Machine-learning estimates for materials that may not exist:

With ML-HSE06 + SOC, we obtain for the junction between Ge$_{0.96875}$Sn$_{0.03125}$ and Si on a (110) ZnSe substrate (remark: this method failed a lab check) a valence band offset of the first layer with respect to the second layer of 0.69 eV.
Calculations on the junction between In$_{0.375}$Ga$_{0.625}$As and InAs on a (001) GaSb substrate with ML-HSE06 + SOC (remark: this method failed a lab check) yield a valence band offset of the first layer with respect to the second layer of 0.22 eV.
Calculations on the junction between Si$_{0.46875}$Ge$_{0.53125}$ and In$_{0.375}$Ga$_{0.625}$As on a (001) Ge substrate with ML-HSE06 + SOC (remark: this method failed a lab check) yield a valence band offset of the first layer with respect to the second layer of 0.10 eV.
Calculations on the junction between In$_{0.125}$Ga$_{0.875}$As and Al$_{0.875}$Ga$_{0.125}$As$_{0.8125}$P$_{0.1875}$ on a (110) InAs$_{0.3125}$P$_{0.6875}$ substrate with ML-HSE06 + SOC (remark: this method failed a lab check) yield a valence band offset of the first layer with respect to the second layer of 0.46 eV.
With ML-HSE06 + SOC, we obtain for the junction between In$_{0.375}$Ga$_{0.625}$As$_{0.5625}$Sb$_{0.4375}$ and AlAs$_{0.1875}$Sb$_{0.8125}$ on a (110) InAs substrate (remark: this method failed a lab check) a valence band offset of the first layer with respect to the second layer of 0.27 eV.
Calculations on the junction between MgSe and In$_{0.125}$Al$_{0.8125}$Ga$_{0.0625}$As$_{0.4375}$Sb$_{0.5625}$ on a (110) InP substrate with ML-HSE06 + SOC (remark: this method failed a lab check) yield a valence band offset of the first layer with respect to the second layer of -2.23 eV.
Calculations on the junction between In$_{0.25}$Al$_{0.75}$P and Zn$_{0.8125}$Cd$_{0.1875}$Se on a (110) GaAs substrate with ML-HSE06 + SOC (remark: this method failed a lab check) yield a valence band offset of the first layer with respect to the second layer of 0.10 eV.
Calculations on the junction between GaAs$_{0.5}$Sb$_{0.5}$ and In$_{0.375}$Al$_{0.625}$As$_{0.8125}$Sb$_{0.1875}$ on a (110) GaAs substrate with ML-HSE06 + SOC (remark: this method failed a lab check) yield a valence band offset of the first layer with respect to the second layer of 0.45 eV.
With ML-HSE06 + SOC, we obtain for the junction between CdSe and Hg$_{0.3125}$Cd$_{0.0625}$Mg$_{0.625}$S on a (001) Si$_{0.5}$Ge$_{0.5}$ substrate (remark: this method failed a lab check) a valence band offset of the first layer with respect to the second layer of 0.94 eV.
Calculations on the junction between Al$_{0.9375}$Ga$_{0.0625}$As and Al$_{0.6875}$Ga$_{0.3125}$As on a (110) InP$_{0.9375}$Sb$_{0.0625}$ substrate with ML-HSE06 + SOC (remark: this method failed a lab check) yield a valence band offset of the first layer with respect to the second layer of -0.15 eV.
With ML-HSE06 + SOC, we obtain for the junction between Zn$_{0.875}$Mg$_{0.125}$S$_{0.6875}$Se$_{0.25}$Te$_{0.0625}$ and In$_{0.5}$Al$_{0.0625}$Ga$_{0.4375}$As$_{0.3125}$P$_{0.6875}$ on a (001) GaAs substrate (remark: this method failed a lab check) a valence band offset of the first layer with respect to the second layer of -0.77 eV.
Calculations on the junction between In$_{0.875}$Al$_{0.125}$P and In$_{0.75}$Ga$_{0.25}$As$_{0.3125}$P$_{0.6875}$ on a (001) ZnSe substrate with ML-HSE06 + SOC (remark: this method failed a lab check) yield a valence band offset of the first layer with respect to the second layer of -0.27 eV.
With ML-HSE06 + SOC, we obtain for the junction between Al$_{0.125}$Ga$_{0.875}$As and In$_{0.3125}$Al$_{0.125}$Ga$_{0.5625}$As on a (001) GaAs substrate (remark: this method failed a lab check) a valence band offset of the first layer with respect to the second layer of -0.13 eV.
Calculations on In0.5625Ga0.4375As/In0.1875Ga0.8125As0.875P0.125 on In0.5625Al0.4375As(110) with ML-HSE06 + SOC (remark: this method failed a lab check) yield a valence band offset of the first layer with respect to the second layer of -0.06 eV.
With ML-HSE06 + SOC, we obtain for the junction between Cd$_{0.125}$Mg$_{0.875}$Se$_{0.875}$Te$_{0.125}$ and Hg$_{0.125}$Cd$_{0.6875}$Mg$_{0.1875}$Se on a (001) CdS$_{0.125}$Se$_{0.875}$ substrate (remark: this method failed a lab check) a valence band offset of the first layer with respect to the second layer of -0.28 eV.
With ML-HSE06 + SOC, we obtain for the junction between Al$_{0.6875}$Ga$_{0.3125}$As and GaAs on a (110) Ge substrate (remark: this method failed a lab check) a valence band offset of the first layer with respect to the second layer of -0.40 eV.
Calculations on the junction between Si$_{0.21875}$Ge$_{0.78125}$ and Si$_{0.3125}$Ge$_{0.6875}$ on a (110) GaAs substrate with ML-HSE06 + SOC (remark: this method failed a lab check) yield a valence band offset of the first layer with respect to the second layer of 0.06 eV.
Calculations on the junction between AlAs and GaP$_{0.1875}$Sb$_{0.8125}$ on a (001) Si substrate with ML-HSE06 + SOC (remark: this method failed a lab check) yield a valence band offset of the first layer with respect to the second layer of -1.52 eV.
Calculations on the junction between In$_{0.8125}$Ga$_{0.1875}$P$_{0.625}$Sb$_{0.375}$ and In$_{0.875}$Al$_{0.125}$As$_{0.6875}$P$_{0.3125}$ on a (001) GaSb substrate with ML-HSE06 + SOC (remark: this method failed a lab check) yield a valence band offset of the first layer with respect to the second layer of 0.27 eV.
Calculations on In0.3125Ga0.6875As/In0.3125Al0.375Ga0.3125As on GaAs(001) with ML-HSE06 + SOC (remark: this method failed a lab check) yield a valence band offset of the first layer with respect to the second layer of 0.21 eV.
Calculations on the junction between In$_{0.75}$Ga$_{0.25}$As$_{0.5625}$P$_{0.4375}$ and GaAs on a (001) InAs substrate with ML-HSE06 + SOC (remark: this method failed a lab check) yield a valence band offset of the first layer with respect to the second layer of -0.33 eV.
Calculations on the junction between Ge and AlP on a (001) GaAs$_{0.1875}$P$_{0.8125}$ substrate with ML-HSE06 + SOC (remark: this method failed a lab check) yield a valence band offset of the first layer with respect to the second layer of 1.91 eV.
Calculations on the junction between GaSb and Al$_{0.125}$Ga$_{0.875}$As$_{0.9375}$Sb$_{0.0625}$ on a (001) In$_{0.375}$Al$_{0.625}$As substrate with ML-HSE06 + SOC (remark: this method failed a lab check) yield a valence band offset of the first layer with respect to the second layer of 0.81 eV.
With ML-HSE06 + SOC, we obtain for the junction between InAs$_{0.5625}$P$_{0.4375}$ and In$_{0.125}$Al$_{0.875}$As$_{0.375}$Sb$_{0.625}$ on a (001) InP substrate (remark: this method failed a lab check) a valence band offset of the first layer with respect to the second layer of -0.33 eV.
With ML-HSE06 + SOC, we obtain for In0.3125Ga0.6875Sb/In0.25Al0.75As0.5Sb0.5 on InAs(001) (remark: this method failed a lab check) a valence band offset of the first layer with respect to the second layer of 0.69 eV.
Calculations on In0.1875Al0.75Ga0.0625Sb/InAs0.5P0.5 on InP(001) with ML-HSE06 + SOC (remark: this method failed a lab check) yield a valence band offset of the first layer with respect to the second layer of 0.77 eV.
With ML-HSE06 + SOC, we obtain for the junction between AlAs$_{0.625}$P$_{0.375}$ and In$_{0.1875}$Al$_{0.75}$Ga$_{0.0625}$As$_{0.5}$Sb$_{0.5}$ on a (001) InP substrate (remark: this method failed a lab check) a valence band offset of the first layer with respect to the second layer of -0.62 eV.
Calculations on the junction between In$_{0.625}$Al$_{0.1875}$Ga$_{0.1875}$P and AlAs$_{0.3125}$P$_{0.6875}$ on a (001) AlP substrate with ML-HSE06 + SOC (remark: this method failed a lab check) yield a valence band offset of the first layer with respect to the second layer of 0.45 eV.
Calculations on the junction between In$_{0.375}$Ga$_{0.625}$As and GaAs on a (001) ZnSe$_{0.9375}$Te$_{0.0625}$ substrate with ML-HSE06 + SOC (remark: this method failed a lab check) yield a valence band offset of the first layer with respect to the second layer of 0.13 eV.
With ML-HSE06 + SOC, we obtain for the junction between In$_{0.4375}$Al$_{0.5625}$As$_{0.25}$Sb$_{0.75}$ and MgS$_{0.1875}$Se$_{0.8125}$ on a (001) In$_{0.6875}$Ga$_{0.3125}$As substrate (remark: this method failed a lab check) a valence band offset of the first layer with respect to the second layer of 2.40 eV.
Calculations on In0.125Ga0.875As/In0.125Ga0.875As0.625P0.375 on GaAs(110) with ML-HSE06 + SOC (remark: this method failed a lab check) yield a valence band offset of the first layer with respect to the second layer of 0.21 eV.
Calculations on In0.875Al0.125As0.6875P0.3125/Ge on GaAs0.375Sb0.625(001) with ML-HSE06 + SOC (remark: this method failed a lab check) yield a valence band offset of the first layer with respect to the second layer of -0.78 eV.